{"compound": "K3CdCl7", "space_group": "Cm, #8", "method": "ML-DFT (r2SCAN)", "hole mass [m_e]": 7.2}